an a-Si₀.₈La₀.₂O₁.₆₃N₀.₁₈/4H-SiC gate stack was studied in ML-r2SCAN with hybrid band edges (remark: a learned potential made the glass; this method failed a lab check), where its conduction band lineup (Si₀.₈La₀.₂O₁.₆₃N₀.₁₈ measured from 4H-SiC) equals 2.43 eV.
an a-Mg₀.₉Si₀.₁S₁.₁/InGaAs₂ gate stack was studied in ML-r2SCAN with hybrid band edges (remark: a learned potential made the glass; this method failed a lab check), where its conduction band lineup (Mg₀.₉Si₀.₁S₁.₁ measured from InGaAs₂) equals 2.36 eV.
amorphous Mg0.8Hf0.2O0.87N0.22 on GaN was studied in ML-r2SCAN with hybrid band edges (remark: a learned potential made the glass; this method failed a lab check), where its conduction band lineup (Mg₀.₈Hf₀.₂O₀.₈₇N₀.₂₂ measured from GaN) equals 0.78 eV.
Within ML-r2SCAN with hybrid band edges, an a-La₀.₆Al₀.₄O₁.₅/SiGe gate stack (remark: a learned potential made the glass; this method failed a lab check) is found to have a conduction band lineup (La₀.₆Al₀.₄O₁.₅ measured from SiGe) of 2.40 eV.
Within ML-r2SCAN with hybrid band edges, an a-B₀.₅Ga₀.₅O₀.₉₁N₀.₃₉/Si gate stack (remark: a learned potential made the glass; this method failed a lab check) is found to have a conduction band lineup (B₀.₅Ga₀.₅O₀.₉₁N₀.₃₉ measured from Si) of 1.10 eV.
an a-Hf₀.₈Sr₀.₂Te₁.₈/4H-SiC gate stack was studied in ML-r2SCAN with hybrid band edges (remark: a learned potential made the glass; this method failed a lab check), where its conduction band lineup (Hf₀.₈Sr₀.₂Te₁.₈ measured from 4H-SiC) equals 0.40 eV.
Within ML-r2SCAN with hybrid band edges, amorphous Al0.6La0.4O1.5 on monolayer WSe2 (remark: a learned potential made the glass; this method failed a lab check) is found to have a conduction band lineup (Al₀.₆La₀.₄O₁.₅ measured from WSe₂) of 2.40 eV.
an a-Hf₀.₉Zn₀.₁O₁.₉/1L WSe₂ gate stack was studied in ML-r2SCAN with hybrid band edges (remark: a learned potential made the glass; this method failed a lab check), where its conduction band lineup (Hf₀.₉Zn₀.₁O₁.₉ measured from WSe₂) equals 1.52 eV.
an a-Ti₂La₂O₇/InGaAs₂ gate stack was studied in ML-r2SCAN with hybrid band edges, after melting in r2SCAN (remark: this method failed a lab check), where its conduction band lineup (Ti₂La₂O₇ measured from InGaAs₂) equals 2.39 eV.
an a-Si₀.₇Dy₀.₃O₁.₈₅/GaN gate stack was studied in ML-r2SCAN with hybrid band edges (remark: a learned potential made the glass; this method failed a lab check; 4f levels left out), where its conduction band lineup (Si₀.₇Dy₀.₃O₁.₈₅ measured from GaN) equals 3.29 eV.
amorphous Si0.9Lu0.1O1.19N0.51 on GaN was studied in ML-r2SCAN with hybrid band edges (remark: a learned potential made the glass; this method failed a lab check), where its conduction band lineup (Si₀.₉Lu₀.₁O₁.₁₉N₀.₅₁ measured from GaN) equals 3.17 eV.
Within ML-r2SCAN with hybrid band edges, an a-Sc₀.₆In₀.₄O₁.₅/InGaAs₂ gate stack (remark: a learned potential made the glass; this method failed a lab check) is found to have a conduction band lineup (Sc₀.₆In₀.₄O₁.₅ measured from InGaAs₂) of 1.31 eV.
an a-Al₀.₇Ga₀.₃O₁.₀₉N₀.₂₇/GaP gate stack was studied in ML-r2SCAN with hybrid band edges (remark: a learned potential made the glass; this method failed a lab check), where its conduction band lineup (Al₀.₇Ga₀.₃O₁.₀₉N₀.₂₇ measured from GaP) equals 0.67 eV.
Within ML-r2SCAN with hybrid band edges, an a-Ta₀.₆Ga₀.₄O₂.₁/1L WSe₂ gate stack (remark: a learned potential made the glass; this method failed a lab check) is found to have a conduction band lineup (Ta₀.₆Ga₀.₄O₂.₁ measured from WSe₂) of 0.55 eV.
Within ML-r2SCAN with hybrid band edges, after melting in r2SCAN, an a-Ta₀.₇La₀.₃O₂.₂/SiGe gate stack (remark: this method failed a lab check) is found to have a conduction band lineup (Ta₀.₇La₀.₃O₂.₂ measured from SiGe) of 1.48 eV.
Within ML-r2SCAN with hybrid band edges, an a-La₀.₇Be₀.₃O₁.₃₅/GaAs gate stack (remark: a learned potential made the glass; this method failed a lab check) is found to have a conduction band lineup (La₀.₇Be₀.₃O₁.₃₅ measured from GaAs) of 2.16 eV.
an a-Ta₂B₅/InSb gate stack was studied in ML-r2SCAN with hybrid band edges (remark: a learned potential made the glass; this method failed a lab check), where its conduction band lineup (Ta₂B₅ measured from InSb) equals 2.02 eV.
Within ML-r2SCAN with hybrid band edges, an a-Mg₀.₆Hf₀.₄O₁.₄/Ge gate stack (remark: a learned potential made the glass; this method failed a lab check) is found to have a conduction band lineup (Mg₀.₆Hf₀.₄O₁.₄ measured from Ge) of 2.75 eV.
an a-TiO₂/GaP gate stack was studied in ML-r2SCAN with hybrid band edges (remark: a learned potential made the glass; this method failed a lab check), where its conduction band lineup (TiO₂ measured from GaP) equals 0.04 eV.
an a-Al₀.₆Nd₀.₄O₁.₅/1L MoS₂ gate stack was studied in ML-r2SCAN with hybrid band edges (remark: a learned potential made the glass; this method failed a lab check; 4f levels left out), where its conduction band lineup (Al₀.₆Nd₀.₄O₁.₅ measured from MoS₂) equals 3.14 eV.
Within ML-r2SCAN with hybrid band edges, an a-P₀.₇Lu₀.₃O₂.₂/GaN gate stack (remark: a learned potential made the glass; this method failed a lab check) is found to have a conduction band lineup (P₀.₇Lu₀.₃O₂.₂ measured from GaN) of 4.24 eV.
Within ML-r2SCAN with hybrid band edges, an a-AlGaO₃/Ge gate stack (remark: a learned potential made the glass; this method failed a lab check) is found to have a conduction band lineup (AlGaO₃ measured from Ge) of 1.29 eV.
an a-Er₀.₅Ga₀.₅O₀.₉₁Ta₀.₃₉/4H-SiC gate stack was studied in ML-r2SCAN with hybrid band edges (remark: a learned potential made the glass; this method failed a lab check; 4f levels left out), where its conduction band lineup (Er₀.₅Ga₀.₅O₀.₉₁Ta₀.₃₉ measured from 4H-SiC) equals -0.14 eV.
amorphous Mg0.6Hf0.4O1.4 on monolayer WSe2 was studied in ML-r2SCAN with hybrid band edges (remark: a learned potential made the glass; this method failed a lab check), where its conduction band lineup (Mg₀.₆Hf₀.₄O₁.₄ measured from WSe₂) equals 2.27 eV.